Estimates, from a fitted model

Columns: ML-estimated C13 [gigapascals]; ML-estimated thermal conductivity [W/mK]; ML-estimated shear modulus μ [GPa]; ML-estimated atomic volume [Å³]
Mg0.06Cd0.94 is 35.5 59 18.8 21.7
Sr1.9Ba0.1GaNbO6 is 116 3.24 71 12.35
La0.2Ba1.8MnO4 is 66 1.43 48.6 15.47
Cu2SiO4 is 82 5.4 54 10.56
Hf5 Pb3 (P6_3/mcm) is 57 4.99 39.0 22.7
Zn0.25Ga0.75 is 43.8 55 35.0 18.61
Cl1 Cu1 F1 is 20.0 2.24 15.3 16.46
H2 Hg1 O2 is 25.2 2.55 11.0 11.55